Estimates from a network trained on simulations for possibly hypothetical materials.

* amorphous SiO2/HfO2 with an oxide layer of 50% La and 50% Lu: ML-DFT (r2SCAN) (remark: a learned potential made the glass; this method failed a lab check; the HfO2 is largely crystalline) threshold voltage shift -0.45 V
* a-SiO$_2$/a-HfO$_2$ heterostructure with a ternary oxide interlayer of 75 cation% Ta and 25 cation% P: ML-DFT (r2SCAN) (remark: a learned potential made the glass; this method failed a lab check; the HfO2 is largely crystalline) threshold voltage shift -0.31 V
* a-SiO$_2$/a-HfO$_2$ heterostructure with a ternary oxide interlayer of 75 cation% V and 25 cation% Nd: ML-DFT (r2SCAN) (remark: a learned potential made the glass; this method failed a lab check; the HfO2 is largely crystalline) threshold voltage shift -0.29 V
* amorphous SiO2/HfO2 with an oxide layer of 75% Ca and 25% Rb: ML-DFT (r2SCAN) (remark: a learned potential made the glass; this method failed a lab check; the HfO2 is largely crystalline) threshold voltage shift -1.21 V